- NbSF3 (Cmcm): ML-r2SCAN+rVV10 (remark: without LO-TO splitting) maximum zone-center phonon frequency (no LO-TO splitting) 690 cm^-1